Crystal & Space group & System & Method & Remark & Result \\
\hline
ordered Mg0.25Cd0.75O & P-43m, no. 215 & copper replacing magnesium (Cu_Mg), in the growth that favours it most & ML-r²SCAN with HSE06 band edges & further charges may be stable & defect formation energy at mid-gap 0.5 eV \\
CdTe(001) covered by Zr3In & - & - & ML-r2SCAN & - & energy per unit interface area 0.0 J/m2 \\
KTaO3/SrSnxTi1−xO3 (x = 0.5) heterojunction, (001) orientation, at the in-plane lattice constant of GdScO3 & - & - & an ML model of a dielectric-dependent hybrid with spin–orbit coupling & this method failed a lab check & CBO (SrSn0.5Ti0.5O3 relative to KTaO3) 1.3 eV \\
LaPd3 on AlGaN2(10-10) & - & - & ML-r²SCAN with HSE06 band edges & this method failed a lab check & n-type SBH 2.1 eV \\
a-Lu2O3-Nb2O5-Bi2O3-GeO2 (16.5 mol% GeO2, 15.6 mol% Nb2O5 and 10.1 mol% Bi2O3, balance Lu2O3) & - & - & ML-r²SCAN with HSE06's shift & a learned potential made the glass; this method failed a lab check & estimated optical band gap E_g from the Tauc plot 4.2 eV \\
4H-SiC(000-1) covered by Ta5B6 & - & - & ML-r²SCAN with HSE06 band edges & this method failed a lab check & n-type SBH 1.0 eV \\
GaAlN2 & P3m1 & Al migration by the interstitial mechanism, charge: 3, path: the easiest & ML-r²SCAN on a learned potential's paths & - & diffusion energy barrier 1.2 eV \\
MgSb9In2 & I4_1/amd, no. 141 & (001) face & ML-PBEsol & - & workfunction 4.5 eV \\
Ag2MgGaSe4 & I-4 & - & ML-r²SCAN+rVV10 & - & K_0 55 GPa \\
K3Ag3P2 & R-3m, no. 166 & - & ML-r²SCAN+rVV10 & - & lattice contribution to the thermal conductivity at 300 K (directional average, single isotope per element, r2SCAN + BTE) 1.2 W/m-K \\
a-Si0.49Al0.39La0.12OxNy (N/(N+O) = 0.4) & - & - & an ML model of a learned potential & - & mass density 3.4 g/cm³ \\
ordered RhSBr0.5Cl0.5 & Pmm2, no. 25 & - & ML-r²SCAN+rVV10 & - & electron effective mass m* 0.4 mₑ \\
InGaP2(110) covered by VNi2Ga & - & - & ML-r2SCAN & - & energy per unit interface area 0.4 J/m2 \\
GeZrBe4 & P63/mmc & - & ML-r2SCAN & - & estimated bandgap 0.0 eV \\
Hf7B4N4 & Immm, no. 71 & B and Hf on each other's sites, charge: 0 & ML-r2SCAN & - & close anti-site pair energy 10.1 eV \\
hexagonal Mg3BN3 & - & aluminum replacing magnesium (Al_Mg), in the growth that favours it most & ML-r²SCAN with HSE06 band edges & further charges may be stable & defect formation energy at mid-gap -0.6 eV \\
V5OsGe2 & P-4m2, no. 115 & - & ML-r2SCAN & - & G-modulus 127 GPa \\
FeGe4P4 & C2, no. 5 & (100) face & ML-RPBE & - & H adsorption energy (RPBE) -0.3 eV \\
amorphous Sb32P21S13Te34 & - & - & ML-r²SCAN+rVV10 & a learned potential made the glass & ΔE_form 0.0 eV/atom \\
GaAs1−xSbx (x = 0.75)/Ge1−xSnx (x = 0.0625) heterojunction, (001) orientation, at the in-plane lattice constant of InP & - & - & ML-HSE06 with spin–orbit coupling & this method failed a lab check & CBO (Ge0.9375Sn0.0625 relative to GaAs0.25Sb0.75) -0.5 eV \\
SrCoF4 & I41/a & - & ML-HSE06 & - & electronic dielectric constant 2.2 \\
amorphous Si32Se35As33 & - & - & ML-r²SCAN+rVV10 & a learned potential made the glass & mass density 3.6 g/cm³ \\
Cmcm NbB(010) on Cmc2_1 Ag5SbS4(010) & - & - & ML-r²SCAN+rVV10 with HSE06 band edges & this method failed a lab check & n-type SBH 0.7 eV \\
Zn3PSe2S2 & Pmn2_1, no. 31 & (010) face, from the bulk band edges & ML-r2SCAN & - & ionization potential 5.4 eV \\
La5Ge2Bi & I4/mcm, no. 140 & - & ML-r2SCAN & - & Drude plasma frequency 1.7 eV \\
Be2Cu2Si3Ge6O21 & P3_121, no. 152 & - & ML-r2SCAN & - & hole effective mass 26 mₑ \\
largely disordered ZrSc on a HfO2 substrate & - & - & ML-r2SCAN & a learned potential made the glass; this method failed a lab check & effective work function 3.5 eV \\
Pnma BaI2(100) on I4_1/a CaMoO4(001) & - & - & ML-r²SCAN+rVV10 with HSE06 band edges & - & VBO (BaI2 relative to CaMoO4) 2.2 eV \\
amorphous Hf2O3 on Si3Ge & - & - & ML-r²SCAN with hybrid band edges & a learned potential made the glass; this method failed a lab check & electron barrier height 1.8 eV \\
SrPd2Cd2 & I4/mmm, no. 139 & (101) face & ML-r2SCAN & - & workfunction 2.8 eV \\
MgIn2Te4 & I-4, no. 82 & magnesium-on-indium antisite defect (Mg_In) & ML-DD-RSH-CAM & further charges may be stable & (1+/0) donor level above the valence band 0.1 eV \\
I4/mmm Hf3Te2(001) on P-6m2 GaSe(0001), fit 2 & - & - & ML-r²SCAN+rVV10 with HSE06 band edges & this method failed a lab check & n-type SBH 0.6 eV \\